SrScF5 in P2_12_12_1, #19 by ML-DFT (r2SCAN) -> ΔE to next CB 0.0 eV
SrLi4N6 in P2_1/c, #14 by ML-DFT (r2SCAN) -> mean atomic volume 11 Å^3/atom
CuNiTe in C2/m, #12 by ML-r2SCAN+rVV10 -> interband contribution to ε_2 at 5 eV 7.9
Zn2GaAg7Te7 in P-4m2, #115 by ML-DFT (r2SCAN) -> width of the hyperbolic frequency range 0.00 eV
Ga3SnIr2Rh2 in P6_3/mmc, #194 by ML-DFT (r2SCAN) -> luminous transmittance of a 10 nm thick film 30 %
BaPd5Cu7 in Imm2, #44 by ML-DFT (r2SCAN) -> root-mean-square Fermi velocity 5.5 ×10⁵ m/s
Sr3Al2P4 in C2/c by ML-r2SCAN+rVV10 -> mass-specific isochoric heat capacity at 298 K 0.46 J g⁻¹ K⁻¹
Cu2CaSnSe4 in I-42m, #121, 300 K by ML-DFT (r2SCAN) -> percent of lattice heat conduction due to interband phonon tunneling 10
MgZnSn in P6_3mc, #186 by ML-DFT (r2SCAN) -> volume-normalised absorption cross-section of a small spherical particle in water over 400–700 nm 6.6 μm²/μm³
BaSrMgSe3 in Cmc2_1, #36, 300 K by ML-r2SCAN+rVV10 -> lattice contribution to the thermal diffusivity 1.4 mm²/s
HgIn2S4 in I-42m, #121 by ML-r2SCAN and HSE06 -> maximum e_31,f 0.4 C/m2
RhPd2Sn4 in C2/m, #12 by ML-DFT (r2SCAN) -> ε′(633 nm) -3
MnCl2O6 in C2/m, #12, 300 K by ML-r2SCAN+U -> median free path of the heat carriers 7 nm
SrCr(TeO3)2 in C2/c, #15 by ML-DFT (r2SCAN) -> zero-point energy 59 meV/atom
La2Mg6Si3Sn3P16 in Cc, #9 by ML-r2SCAN+rVV10 and r2SCAN -> largest thickness-shear coupling k² 1 %
MnPo2Te4S2O20 in Cm by ML-DFT (r2SCAN) -> m_e* along c 3 m0